Machine-learning estimates, not calculations

sapphire (alumina), F-P pair (F_O–P_Al) by ML-estimated HSE06 hybrid DFT (remark: shallow levels aren't counted) => transition level above valence band (-1/-3) 6.76 eV